sulfurous anhydride(210) surface (Pbca, No. 61) / ML-r2SCAN+D4 / ionization energy 7.56 eV